About these data: all values are estimated by a machine-learned model of the named method and are neither calculated nor measured. Some random noise has been added.

With ML-r2SCAN+rVV10, the relaxed separation work (lower of the values for leaving the impurity on the film or on the substrate) for the Ag(001)-on-W₂C(111) interface carrying C at a coverage of 1/4 ML (remark: this method has passed no lab check, and failed one on pairs that react) is 2.38 J m⁻².
Question: For the interface between CuAu(101) and TiSi(210) containing O at a coverage of 0.59 ML (remark: this method has passed no lab check, and failed one on pairs that react), what is the interfacial work of separation (both surfaces relaxed, impurity retained by the one that binds it more strongly) in ML-r2SCAN+rVV10? Answer: 0.7 J m⁻².
We report the ML-r2SCAN separation energy per unit area (after relaxation, impurity kept on the side that minimizes the energy) for Sn(100) in contact with 4H-type SiC(112̄0) across an interface containing 1 ML of S (remark: not checked against measurements) as 0.6 J m⁻².
Method: ML-r2SCAN; property: relaxed work of separation (cost per unit area of detaching the film, with the impurity on the more favourable face); structure: W(110) in contact with B-terminated ScB₂(112̄1) across an interface containing 2.4 C atoms per square nanometre (remark: not checked against measurements); value: about 4.58 J m⁻².
With the ML-r2SCAN+rVV10 functional, the impurity-modified work of separation for W(110) deposited over 12.4 atoms of H per square nanometre on CaO(110) (remark: this method failed a lab check: a work of adhesion's change between two substrates) works out to about 1.05 J m⁻².
We consider a layer of Mo(110) on a substrate of ZrN(110) with 6.8 O atoms per square nanometre sandwiched between them (remark: this method has passed no lab check, and failed one on pairs that react), for which the ML-r2SCAN+rVV10 relaxed work of separation (impurity left on the energetically preferred surface) is 1.5 J m⁻².
The relaxed separation work obtained with ML-r2SCAN+rVV10 for Pt(001)/SrMoO₄(112) with B at a coverage of 1/2 ML between film and substrate (remark: this method failed a lab check: a work of adhesion's change between two substrates) is 0.8 J m⁻².
For the relaxed work of separation of W(110) on Ti₂N(111) with Mn impurities at 8.3e14 cm⁻² between them (remark: not checked against measurements), ML-r2SCAN yields 3.64 J m⁻².
Note on W(110) bonded to Ni₂Si(210) with 2.4e14 atoms/cm² of B in between (remark: this method has passed no lab check, and failed one on pairs that react): relaxed separation work with ML-r2SCAN+rVV10 is 4.4 J m⁻².
Entry for a film of NiAl(110) on Mo₅Si₃(101) with an amount of S equivalent to 0.50 ML at the interface (remark: this method has passed no lab check, and failed one on pairs that react): ML-r2SCAN+rVV10 work of separation after relaxation = 1.39 J m⁻².
